Learned estimates of DFT results for materials that may not exist.

- FeMn₄S₈ [C2/m]: ML-r²SCAN size of the spin polarisation at Fermi level 94.1 %